* Ni2B on AlP(001): ML-r²SCAN with HSE06 band edges (remark: this method failed a lab check) electron barrier 0.78 eV